Crystal & Symmetry & Theory & Remark & Result \\
\hline
ZrW2 on Si(001), with segregated Cl & - & ML-r2SCAN with HSE06 band edges & this method failed a lab check & electron Schottky barrier 0.32 eV \\
GaPdSbO6 & #163 & ML-DFT (r2SCAN) & - & electron band mass 1.51 m_e \\